Estimated by a model fitted to DFT

With estimated HSE06, we obtain for a Fe atom at an interstitial site beside an In atom occupying an Al site in α-Al2O3 a binding energy (attraction positive) for In_Al(0) + Fe_i(+1) → In_Al–Fe_i(+1) of 0.15 eV.

Calculations on sodium at a zirconium site next to a zirconium vacancy in monoclinic ZrO2 (space group P21/c) with ML-estimated HSE06 yield a binding energy (positive if they attract) (Na_Zr(-1) + v_Zr(0) + h⁺ → Na_Zr–v_Zr(0)) of 1.79 eV.